Predictions of a model fitted to DFT:

Na2UGeO6 (P21/m); ML-r2SCAN+rVV10; predicted energy gap: 2.3 eV
AlScTeO6 (P-31c), vanadium atom occupying an Al lattice site; ML-DD-RSH-CAM (remark: further charges may be stable); (0/-1) level relative to the valence band maximum: 5.0 eV
FeBaO2 (P42/mmc); ML-r2SCAN; effective mass of a hole (m*h): 2.7 m_0
In2PtCa (Cmcm); ML-r2SCAN; bulk modulus B: 73 GPa
In0.125Ga0.875As0.8125P0.1875/Al0.9375In0.0625As interface on a (110) GaP0.375Sb0.625 substrate; ML-HSE06 with spin–orbit coupling (remark: this method failed a lab check); CBO (In0.0625Al0.9375As relative to In0.125Ga0.875As0.8125P0.1875): 0.7 eV
Zn3Au2Ca (11-22) surface (P6/mmm); ML-RPBE; RPBE Ead(OH): -1.0 eV
iron-yttrium-silicon-boron amorphous alloy (42 at.% Fe, 34 at.% Y, 13 at.% Si and 11 at.% B); ML-r2SCAN (remark: a learned potential made the glass; the modulus is about 15% above a fully relaxed glass's); E: 76 GPa
LaCu3O6H6Cl3 (P-3m1); ML-HSE06; ε∞: 3.3
CuBeO2 (P4/mmm); ML-r2SCAN; shear modulus G: 78 GPa
monolayer PtSe2 on NbC(100); ML-r2SCAN+rVV10 with HSE06 band edges (remark: this method failed a lab check); electron barrier height: 0.5 eV
Al2MnMgO6 (R3); ML-PBEsol+U; ε(0): 12
Sc8CSe3S4 (R-3m); ML-r2SCAN; unscreened plasma frequency: 3.1 eV